Estimated by a model fitted to DFT

* aluminum nitride, As incorporated on the N sublattice next to Ga incorporated on the Al sublattice (AsN–GaAl): surrogate HSE06 hybrid DFT binding energy (positive if they attract) (between neutral defects) 0.14 eV
* gallium nitride, Ba incorporated on the Ga sublattice next to P incorporated on the Ga sublattice (BaGa–PGa): ML-estimated HSE06 hybrid DFT binding energy (positive if they attract) (Ba_Ga(-1) + P_Ga(+2) → Ba_Ga–P_Ga(+1)) 1.46 eV
* c-boron nitride, F incorporated on the N sublattice next to Zr incorporated on the B sublattice (FN–ZrB): surrogate HSE06 hybrid DFT binding energy (positive if they attract) (F_N(0) + Zr_B(0) → F_N–Zr_B(0)) 2.89 eV
* beta-gallium oxide [C2/m], Sn incorporated on the Ga sublattice next to Ta incorporated on the Ga sublattice (SnGa–TaGa): ML-HSE06 hybrid DFT binding energy (positive if they attract) (Sn_Ga(+1) + Ta_Ga(+1) → Sn_Ga–Ta_Ga(+2)) -0.35 eV